KMg12Si4O18(SO4)2F [R-3m] / ML-DFT (r2SCAN) / electron polaron mass 0.89 m_e
hexagonal Zn2Te3O8 [P63mc, No. 186] / ML-r2SCAN+U / electron polaron mass 5.3 m_e